According to ML-r2SCAN+U+rVV10, BaV3O8 [P-1] has a G of 35 GPa.

At the ML-HSE06 with spin–orbit coupling level, the interface of In0.5Ga0.5As0.5P0.5 with ZnSe, pseudomorphic on Ge(110) (remark: this method failed a lab check) shows a ΔEv (In0.5Ga0.5As0.5P0.5 relative to ZnSe) of 0.9 eV.

At the ML-r2SCAN+rVV10 level, the (110) surface of LaSnBi3 [Pbcm] shows a surface formation energy of 0.6 J/m2.

According to an ML model of a dielectric-dependent hybrid with spin–orbit coupling, the interface of BaTiO3 with BaTi0.5Hf0.5O3, pseudomorphic on PrScO3(001) (remark: this method failed a lab check) has a ΔEc (BaHf0.5Ti0.5O3 relative to BaTiO3) of 0.7 eV.

According to ML-r2SCAN, Sr5Bi2Si3O14 [P1] has an E_form of -2.8 eV atom⁻¹.

At the ML-r2SCAN level, Sc10Mn10C19 [R-3m] shows an estimated energy band gap of 0.0 eV.

According to ML-HSE06, Zn2CrGa2PN6 [P63/mmc] (remark: without LO-TO splitting) has a highest Γ-point phonon frequency of 986 cm^-1.

At the ML-r2SCAN with hybrid band edges level, Sc0.8Si0.2O0.64N0.64/GaN (remark: a learned potential made the glass; this method failed a lab check) shows a ΔEc (Sc0.8Si0.2O0.64N0.64 relative to GaN) of 1.2 eV.

According to ML-r2SCAN, hafnium(III) nitride [P63/mmc] has an intraband plasma energy at the r2SCAN level of 2.7 eV.

At the ML-r2SCAN level, Zr and Si on each other's sites in Zr2Si [I4/mcm] (charge: 0) shows a swap energy ΔE_swap for two nearby atoms of 4.7 eV.

At the ML-r2SCAN+D3 level, melt-quenched amorphous As-Te-Ge-S (32 at.% Te, 21 at.% Ge and 15 at.% S, balance As) (remark: a learned potential made the glass) shows an E_form of 0.0 eV atom⁻¹.

At the ML-PBEsol level, CaAlO2 [P21/c] shows a G of 39 GPa.